Formula	Theory	Remark	p-type SBH [eV]
Ta₂Si(112) [I4/mcm] on SrCaGe(100) [Pnma]	ML-r2SCAN+rVV10 with HSE06 band edges	this method failed a lab check	0.67